Predictions of a model fitted to DFT for possibly hypothetical materials (not calculations)

Compound & Space group & Method & Result \\
\hline
orthorhombic ordered Zr$_{0.5}$Hf$_{0.5}$NiH$_{3}$ & Amm2 & ML-r²SCAN & E$_{f}$ -0.42 eV atom⁻¹ \\
Mg3SbN & R-3m & ML-r²SCAN & effective mass of a hole (m*$_{h}$) 0.38 m0 \\